These calculated values have been blurred a little, so none is exact.

The approximate HSE06 hybrid DFT prediction for the metastable charge-state transition level (2+/3+) under the CBM of the Al-vacancy pair (AlGa–VN) in wurtzite gallium mononitride is 2.91 eV.
If approximate r2SCAN with HSE06 band edges is used for NiSi deposited on Si(001), with interfacial Se (remark: this method failed its lab check), the resulting barrier height Φ_Bn is 0.4 eV.
This section concerns a Σ5(210) grain boundary in copper with carbon segregated to interstitial site 2, whose segregation energy per point defect in approximate r2SCAN (Ansatz, on a learned potential's structure, mesh ang: 32) is -0.99 eV.
Approximate HSE06 with spin–orbit coupling puts the valence-band offset (first layer minus the second layer) for the Ga0.1875Al0.8125As/Al0.9375In0.0625As heterojunction, coherently strained to (001)-oriented GaAs0.5625P0.4375 at about -0.03 eV.
The approximate HSE06 hybrid DFT value of the charge-state transition level (2+/4+) referenced to the VBM for the N-Zr pair (NO–ZrAl) in corundum (aluminum(III) oxide) (remark: N_O–Zr_Al(+4) may not be converged; the host may rearrange around N_O–Zr_Al(+4)) is about 1.16 eV.
We report the approximate HSE06 hybrid DFT metastable charge-state transition level (+/2+) under the CBM for the Si-F pair (Si_{Hf}–F_{i}) in monoclinic hafnium(IV) oxide (remark: Si_Hf–F_i(+2) can rearrange into a lower defect; Si_Hf–F_i can rearrange into a lower defect; the host may rearrange around Si_Hf–F_i(+2)) as about 4.83 eV.
The approximate PBE0 functional places the pairing energy for La_{Hf}^{-} + La_{Hf}^{-} ⇌ (La_{Hf}-La_{Hf})^{2-} (> 0 is attractive) for La on Hf's site next to La on Hf's site in HfZrO4 (Pc, an ordered alloy) (remark: La_Hf–La_Hf(-2) can rearrange into a lower defect; La_Hf–La_Hf can rearrange into a lower defect) at -0.73 eV.
Modelling rhodium in tungsten at 500 K with approximate r2SCAN meta-GGA, one finds that the segregation energy at the most favorable site is about -2.19 eV.
Within the approximate r2SCAN meta-GGA approximation, the charge-state transition level (5-/3-) referenced to the VBM for the B-vacancy pair (BBe–VBe) in wurtzite beryllium monoxide (#186) (remark: some electrons of B_Be–v_Be(-5) may be the host's own; B_Be–v_Be(-5) may not be converged) takes the value about 8.3 eV.
Checked the approximate r2SCAN meta-GGA migration barrier along [0 0 1] for Zr_{i} migration in zircon-type hafnium(IV) silicate (#141, charge state +4) and got 1.82 eV.
Entry for a vacancy of O next to interstitial H in Si2N2O (Cmc21) (remark: the atom fills the vacancy): approximate HSE06 hybrid DFT pairing energy for neutral pair from neutral constituents (> 0 is attractive) = 1.61 eV.
Method: approximate HSE06 with spin–orbit coupling; property: valence-band offset (first layer minus the second layer); structure: the Al0.875In0.125P/GaP0.375As0.625 heterojunction, coherently strained to (001)-oriented Al0.5625Ga0.4375P; value: -0.83 eV.
With approximate HSE06 hybrid DFT, the pairing energy for neutral pair from neutral constituents (> 0 is attractive) for the Be-Zn pair (BeIn–ZnIn) in zinc blende indium monophosphide (remark: the host may rearrange around Be_In–Zn_In(0)) is -0.22 eV.
